Machine-learning estimates, not calculations

Calculations on β-NaFeO2-structured MgSiN2 (100) with a Hf (0001) overlayer with estimated r2SCAN+rVV10 (remark: this method failed its lab check) yield an ideal work of separation (W_sep) of 2.7 J/m^2.
Calculations on the cubic Ir3Ge7 (100)/tetragonal LaOCl (001) interface with estimated r2SCAN+rVV10 (remark: this method failed a lab check: work of separation) yield a separation work of 0.5 J/m^2.
Calculations on the hexagonal Hf (0001)/orthorhombic Cu2GeTe3 (121) interface with estimated r2SCAN+rVV10 yield a separation work of 2.6 J/m^2.
Calculations on the cubic HfRu (100)/η′-Cu6Sn5 (001) interface with estimated r2SCAN+rVV10 yield a separation work of 3.7 J/m^2.
Calculations on the cubic TaC (100)/vacancy-ordered double perovskite Cs2ZrCl6 (100) interface with estimated r2SCAN+rVV10 (remark: this method failed a lab check: work of separation) yield a separation work of 0.3 J/m^2.
With estimated r2SCAN+rVV10, we obtain for P4/mcc TaTe4(110) on P-6m2 WC(10-10) a separation work of 0.9 J/m^2.
Calculations on the hexagonal Hf (0001)/cubic Ge (111) interface with estimated r2SCAN+rVV10 (remark: this method failed a lab check: work of separation) yield a separation work of 3.1 J/m^2.
Calculations on P4/mmm BaNb4O6(001) on Fm-3m HfN(100) with estimated r2SCAN+rVV10 yield a separation work of 1.9 J/m^2.